Neural-network predictions for possibly hypothetical materials (not calculations).

Compound, Symmetry, Case, Functional, Remark, Result
CaHfO3/K0.5Na0.5NbO3 heterostructure grown on Ba0.5Pb0.5ZrO3(001), -, -, an ML model of a dielectric-dependent hybrid with spin–orbit coupling, this method failed a lab check, valence band step from K0.5Na0.5NbO3 to CaHfO3 -0.7 eV
V4Fe10Co15Rh5, "P4/mmm, no. 123", -, ML-r2SCAN meta-GGA, -, plasma frequency ωp 3.3 eV
cubic HfW2O8, -, "V_O defect, in the growth that favours it most", ML-r2SCAN with HSE06 band edges, further charges may be stable, ΔHf (EF = E_VBM + Eg/2) 0.2 eV
Al0.4375Ga0.5625As0.4375P0.5625/Al0.8125Ga0.1875As0.5625P0.4375 heterostructure grown on GaSb(001), -, -, ML-HSE06 with spin–orbit coupling, this method failed a lab check, valence band step from Al0.8125Ga0.1875As0.5625P0.4375 to Al0.4375Ga0.5625As0.4375P0.5625 0.2 eV